Calculated results with some random noise added

approximate HSE06 run on polar orthorhombic HfO₂ [No. 29], N replacing O complexed with N replacing O finished: E_bind (N_O⁺ + N_O⁺ ⇌ (N_O–N_O)²⁺, energy released on pairing) = 3.07 eV
approximate HSE06 run on zinc-blende GaAs, As monovacancy complexed with Si replacing Ga (remark: Si_Ga–v_As can rearrange into a lower defect; v_As can rearrange into a lower defect) finished: E_bind (EF at the VBM, energy released on pairing) = -0.36 eV
approximate HSE06 run on quartz (SiO₂) [No. 154], O monovacancy complexed with P replacing Si finished: E_bind (P_Si⁺ + V_O⁰ ⇌ (P_Si–V_O)⁺, energy released on pairing) = 0.4 eV
approximate HSE06 run on HfZrO₄ [No. 7], H at an interstitial site complexed with Ta replacing Hf, an ordered alloy (remark: some electrons of Ta_Hf–H_i(-5) may be the host's own; Ta_Hf–H_i(-5) may not be converged; some electrons of Ta_Hf(-4) may be the host's own) finished: E_bind (Ta_Hf⁴⁻ + Hᵢ⁻ ⇌ (Ta_Hf–Hᵢ)⁵⁻, energy released on pairing) = -0.49 eV
approximate HSE06 run on θ-Al₂O₃, H at an interstitial site complexed with Hf replacing Al finished: E_bind (Hf_Al⁰ + Hᵢ⁻ ⇌ (Hf_Al–Hᵢ)⁻, energy released on pairing) = 1.4 eV
approximate HSE06 run on cubic BAs [F-43m], Si on As's site next to a vacancy of B finished: E_bind (Si_As⁻ + V_B⁰ + h⁺ ⇌ (Si_As–V_B)⁰, energy released on pairing) = 0.59 eV
approximate HSE06 run on 4H-SiC, P replacing Si complexed with N replacing C finished: E_bind (N_C⁺ + P_Si⁺ ⇌ (N_C–P_Si)²⁺, energy released on pairing) = -1.12 eV
approximate HSE06 run on rhombohedral LaAlO₃, Sr replacing La complexed with Mg replacing Al finished: E_bind (Mg_Al⁰ + Sr_La⁰ ⇌ (Mg_Al–Sr_La)⁰, energy released on pairing) = 0.07 eV
approximate HSE06 run on InGaZnO₄ [No. 10], Zn-on-Ga antisite complexed with Al replacing Ga, an ordered alloy finished: E_bind (Al_Ga⁰ + Zn_Ga⁻ ⇌ (Al_Ga–Zn_Ga)⁻, energy released on pairing) = 0.19 eV
approximate HSE06 run on monoclinic ZrO₂, La replacing Zr complexed with Cl replacing O (remark: the host may rearrange around Cl_O(+3); the host may rearrange around La_Zr(+1)) finished: E_bind (Cl_O³⁺ + La_Zr⁺ ⇌ (Cl_O–La_Zr)⁴⁺, energy released on pairing) = 0.9 eV
approximate HSE06 run on monoclinic Ga₂O₃, Zn replacing Ga complexed with Ti replacing Ga finished: E_bind (Ti_Ga⁺ + Zn_Ga⁺ ⇌ (Ti_Ga–Zn_Ga)²⁺, energy released on pairing) = 0.11 eV
approximate HSE06 run on wurtzite ZnO [P63mc], Na on Zn's site next to Si on Zn's site (remark: a level of Na_Zn may be missing) finished: E_bind (Na_Zn⁻ + Si_Zn²⁺ ⇌ (Na_Zn–Si_Zn)⁺, energy released on pairing) = 1.02 eV
approximate HSE06 run on cubic diamond (C), C self-interstitial complexed with Be at a substitutional site (remark: Be_C–C_i(0) has rearranged away from the named sites) finished: E_bind (Be_C⁻ + Cᵢ⁺ ⇌ (Be_C–Cᵢ)⁰, energy released on pairing) = 6.54 eV
approximate HSE06 run on wurtzite GaN [No. 186], Ga monovacancy complexed with Ge replacing Ga finished: E_bind (Ge_Ga⁺ + V_Ga²⁻ ⇌ (Ge_Ga–V_Ga)⁻, energy released on pairing) = 0.7 eV
approximate HSE06 run on CuAu-I ordered InGaAs2 [P-4m2], Zn on Ga's site next to interstitial H, an ordered alloy finished: E_bind (neutral pair from neutral constituents, energy released on pairing) = 1.3 eV
approximate HSE06 run on diamond-cubic Ge [Fd-3m], In on Ge's site next to interstitial H finished: E_bind (EF at the VBM, energy released on pairing) = 0.6 eV
approximate HSE06 run on hexagonal BN, O replacing N complexed with a N-on-B antisite finished: E_bind (N_B⁰ + O_N⁰ ⇌ (N_B–O_N)⁰, energy released on pairing) = 4.27 eV
approximate HSE06 run on wurtzite AlN [No. 186], N self-interstitial complexed with Si replacing Al (remark: the host may rearrange around Si_Al–N_i(-2)) finished: E_bind (Si_Al⁺ + Nᵢ³⁻ ⇌ (Si_Al–Nᵢ)²⁻, energy released on pairing) = 2.13 eV
approximate HSE06 run on zinc-blende AlAs [F-43m], Te on As's site next to Te on As's site finished: E_bind (EF at the VBM, energy released on pairing) = -0.58 eV
approximate HSE06 run on A-type La₂O₃, O self-interstitial complexed with F replacing O (remark: F_O–O_i(-1) has rearranged away from the named sites) finished: E_bind (EF at midgap, energy released on pairing) = 1.1 eV
approximate HSE06 run on alpha-quartz GeO₂, Ge monovacancy complexed with F replacing O (remark: F_O–v_Ge can rearrange into a lower defect; v_Ge can rearrange into a lower defect) finished: E_bind (F_O⁺ + V_Ge²⁻ ⇌ (F_O–V_Ge)⁻, energy released on pairing) = 3.9 eV
approximate HSE06 run on c-Si, Ga at a substitutional site complexed with Ga at a substitutional site finished: E_bind (Ga_Si⁻ + Ga_Si⁻ + h⁺ ⇌ (Ga_Si–Ga_Si)⁻, energy released on pairing) = 0.12 eV
approximate HSE06 run on alpha-SnO [No. 129], Na replacing Sn complexed with Na replacing Sn finished: E_bind (Na_Sn⁻ + Na_Sn⁻ ⇌ (Na_Sn–Na_Sn)²⁻, energy released on pairing) = -0.19 eV
approximate HSE06 run on 2H-WS₂, Re replacing W complexed with Cl replacing S (remark: the donor level of Re_W is probably too deep) finished: E_bind (Cl_S⁺ + Re_W⁰ ⇌ (Cl_S–Re_W)⁺, energy released on pairing) = 0.92 eV
approximate HSE06 run on bixbyite Y₂O₃, F replacing O complexed with F replacing O finished: E_bind (F_O⁰ + F_O⁰ ⇌ (F_O–F_O)⁰, energy released on pairing) = 0.2 eV
approximate HSE06 run on alpha-CaF₂, Ca monovacancy complexed with La replacing Ca (remark: the host may rearrange around La_Ca–v_Ca(+1); the host may rearrange around v_Ca(0)) finished: E_bind (La_Ca⁺ + V_Ca⁰ ⇌ (La_Ca–V_Ca)⁺, energy released on pairing) = 0.59 eV
approximate HSE06 run on beta-Si3N4 [P63/m], C on Si's site next to Ge on Si's site finished: E_bind (neutral pair from neutral constituents, energy released on pairing) = 0.19 eV
approximate HSE06 run on 2H-WSe2 [P63/mmc], vacancy of W next to a vacancy of W finished: E_bind (EF at the VBM, energy released on pairing) = 2.8 eV